Formula & Space group & Case & Theory & Result \\
\hline
trigonal RbGdW2O8 & P-3m1 & - & ML-r2SCAN shifted to the HSE06 gap & refractive index for 589 nm light polarised normal to the c axis 1.7 \\
cubic In3SbTe3 & I4132 & - & ML-r2SCAN+rVV10 & unscreened free-carrier plasma energy ħω_p 1.6 eV \\
tetragonal Ba2NiSi2O7 & P-421m & - & ML-r2SCAN and HSE06 & effective e_33 along the optimum direction 0.1 C m⁻² \\
rhombohedral YPt4Al8 & R-3 & neutral V(Pt), under platinum-rich conditions & ML-r2SCAN & total moment difference (final − initial) 0.0 μB \\